Crystal & Symmetry & Theory & Remark & Result \\
\hline
melt-quenched amorphous (SiO2)0.63(CaO)0.31(MgO)0.06 & - & ML-DFT (r2SCAN) & a learned potential made the glass & zero-frequency dielectric constant 7.09 \\
Mg6RhAg2 & P-3m1, No. 164 & ML-DFT (r2SCAN) & - & plasma frequency 6.31 eV \\
amorphous AlYO3 on SiGe & - & ML-r²SCAN with hybrid band edges & a learned potential made the glass; this method failed a lab check & conduction-edge offset (AlYO3 minus SiGe) 2.21 eV \\
Ta4Te3As4S & P4mm, No. 99 & ML-PBEsol + spin-orbit coupling & - & electron-phonon resistivity at 300 K 59 micro-ohm cm \\